Estimates, from a fitted model

# ML-estimated nanoindentation hardness [GPa]; ML-estimated coefficient of thermal conductivity [W/(m K)]
LaCoCuSe$_{3}$ = 2.6, 1.22
LaNi$_{4}$ = 4.5, 24.2
ScZn$_{4}$ = 2.9, 41.7
Ne$_{0.96}$Mg$_{0.04}$ = 0.53, 4.29
Cr$_{0.9465}$Re$_{0.0535}$ = 7.6, 21.6
Fe$_{2}$SBr$_{8}$ = 0.9, 1.00
NbSi$_{3}$ = 11, 26.6
GaCo$_{3}$ = 3.4, 31.8
CNi = 9, 32.5
Pd0.96Fe0.02Bi1.02Ag0.0288Cu0.0012Se0.94S0.02 = 2.7, 5.1
LuNi$_{0.86}$I$_{4.14}$ = 1.2, 0.85
Cs6Ga2CoS7 = 1.5, 0.73
Yb$_{28}$Eu$_{11}$ (Imm2) = 0.27, 1.25
Al2 Pr1 Si2 = 4.8, 32.4
TbClS = 2.3, 1.51
Y$_{0.6}$Pr$_{0.4}$H$_{1.88}$ = 3.7, 30.8
Ti2SnP2Rh5 = 7.6, 3.10
DyOs3Ni0.81C0.19 = 10, 7.5
SiCr$_{2}$ = 12, 9.5
Cr$_{3}$B = 16, 29.0
Yb$_{5}$CrPb$_{3}$ = 1.6, 1.02
Gd(FeIn$_{2}$)$_{4}$ = 3.9, 9.0
Mn$_{2}$GaB$_{2}$ = 7.1, 11.6
SrAl$_{2}$Ag$_{2}$ = 3.2, 41.2